# Approximate values from a learned model

formula, symmetry, system, method, remark, result
Al0.8125In0.1875As/In0.625Al0.375P heterojunction on GaAs(001), -, -, ML-HSE06 + spin-orbit coupling, this method failed a lab check, barrier height for electrons going from In0.1875Al0.8125As to Al0.375In0.625P 0.1 eV
Tl2(SeH)Br, P21/m, -, ML-r²SCAN+rVV10, -, effective mass (holes) 0.5 m₀
Gd2H4Se, No. 166, -, ML-DFT (r2SCAN), -, ion-clamped dielectric constant (r²SCAN) 7.5
Zr2Al2V3Zn3Si5, No. 115, -, ML-DFT (r2SCAN), -, ΔH_f -0.5 eV atom⁻¹
Pt (001)/Mo2C (101) (ζ-Fe2N type) stack, -, -, ML-r²SCAN+rVV10, this method failed a lab check, interface separation energy 4.5 J/m^2
ZrSnN2, R-3m, -, ML-hybrid DFT (HSE06), without LO-TO splitting, highest-frequency Γ mode without LO–TO splitting 570 1/cm
hexagonal perovskite Ba5Ta4O15 (0001) on top of SiO2 (110) (I-42d), -, -, ML-r²SCAN+rVV10 with HSE06 band edges, -, barrier height for holes going from Ba5Ta4O15 to SiO2 4.3 eV
LaMg3Sc3In5Rh2, No. 166, -, ML-DFT (r2SCAN), -, shear modulus μ 39 GPa
a-Si0.8B0.2O1.01N0.593, -, -, ML-r²SCAN with HSE06's shift, a learned potential made the glass; this method failed a lab check, predicted optical gap E_opt from Tauc extrapolation 5.3 eV
MnCu2 (0001), No. 150, -, ML-DFT (PBEsol), -, E_surf 1.9 J/m^2
Sc2CuAu6, P-1, "Au and Sc on each other's sites, charge: 0", ML-DFT (r2SCAN), -, antisite pair formation energy (nearby sites) 1.4 eV
ordered CdSe0.25S0.75, No. 31, S_Cd, ML-r²SCAN+rVV10 with HSE06 band edges, further charges may be stable, E(0/−1) - E_VBM 1.6 eV
RhSbS, Pbca, -, ML-DFT (r2SCAN), -, ε(0) 23
NbGa3/Ge (110) metal-semiconductor junction, -, -, ML-DFT (r2SCAN), -, specific interfacial energy 1.1 J/m^2
Hf7Fe28Re2WC29, No. 164, -, ML-DFT (r2SCAN), -, average linear thermal expansion coefficient at 300 K 7 10⁻⁶/K
Ce3ThCd8Ag4, No. 35, -, ML-DFT (r2SCAN), -, ΔH_f -0.2 eV atom⁻¹
two-layer P2S3 slab, -, -, ML-r²SCAN+rVV10, this method failed a lab check, separation energy per unit area 0.23 J/m^2
Ga0.8125In0.1875As/Ga0.3125Al0.6875As heterojunction on Ge(110), -, -, ML-HSE06 + spin-orbit coupling, this method failed a lab check, barrier height for holes going from In0.1875Ga0.8125As to Al0.6875Ga0.3125As 0.5 eV
ZnSO4, No. 62, -, "ML-HSE06 with spin-orbit coupling where it matters, over all directions", -, CBM effective mass 0.5 m₀
Ga0.875In0.125P/Ga0.5In0.5P heterojunction on Si0.21875Ge0.78125(110), -, -, ML-HSE06 + spin-orbit coupling, this method failed a lab check, barrier height for electrons going from In0.125Ga0.875P to In0.5Ga0.5P 0.0 eV
AuAlOS, No. 10, -, ML-r²SCANh, -, electronic dielectric constant 6.6
BaNi2Sb2, No. 129, -, ML-DFT (r2SCAN), -, Drude plasma energy ħΩ_p 3.8 eV
Cu3B4P15C2, No. 97, Si_P, ML-DD-RSH-CAM, further charges may be stable, E(0/−1) - E_VBM 0.1 eV
BaCaZnBi2, No. 36, -, ML-r²SCAN+rVV10, -, predicted band gap E_g 0.1 eV